# Output of a DFT surrogate for known or invented materials (not simulated directly)

1. Nb2Ni3Si (space group R-3m, no. 166): ML-r²SCAN log moment slope with log volume 1.39
2. Pt2FeTeO6 (space group P-1, no. 2): ML-r2SCAN+U log moment slope with log volume 0.05